A fitted model's guesses for known or invented materials.

* MgCoSi₄O₁₀ (P4/ncc): ML-r2SCAN and HSE06 strongest infrared line wavenumber 1007 1/cm
* HfNBr (C222): ML-r2SCAN+rVV10 and r2SCAN strongest infrared line wavenumber 510 1/cm
* Ba₆SrUNb₃Al₃O₂₂ (Fm3̄m): ML-DFT-r2SCAN strongest infrared line wavenumber 320 1/cm
* BaCa₂MgSi₂O₈ (P3̄m1): ML-DFT-r2SCAN strongest infrared line wavenumber 929 1/cm
* CaZr₂O₂N₂ (Pnma): ML-DFT-r2SCAN strongest infrared line wavenumber 307 1/cm
* La₂O₃ (Ia3̄): ML-DFT-r2SCAN strongest infrared line wavenumber 238 1/cm
* BaIn₂O₄ (C2/c): ML-PBEsol+U strongest infrared line wavenumber 319 1/cm
* CaS₂O₇ (I4̄m2): ML-DFT-r2SCAN strongest infrared line wavenumber 1130 1/cm
* Np5ScS8 (F-43m): ML-r2SCAN+U and HSE06 strongest infrared line wavenumber 215 1/cm
* InLi₂O₄ (I4₁/a): ML-r2SCAN and HSE06 strongest infrared line wavenumber 445 1/cm
* La₂LuV₃O₁₂ (P4/mbm): ML-r2SCAN and HSE06 strongest infrared line wavenumber 783 1/cm
* AlCrSbO₆ (P4₂nm): ML-r2SCAN+U and HSE06 strongest infrared line wavenumber 481 1/cm
* HgV₄O₈ (Cm): ML-r2SCAN+U and HSE06 strongest infrared line wavenumber 480 1/cm
* HfSnO₄ (Pmc2₁): ML-DFT-r2SCAN strongest infrared line wavenumber 408 1/cm
* Mg₂HgZnSe₄ (I4̄2m): ML-r2SCAN+rVV10 and r2SCAN strongest infrared line wavenumber 282 1/cm
* scheelite-type NaBiW₂O₈ (I4̄): ML-DFT-r2SCAN strongest infrared line wavenumber 775 1/cm